Within ML-r2SCAN, the (001) surface of CaNbBi (P4/mmm) is found to have a WF of 2.33 eV.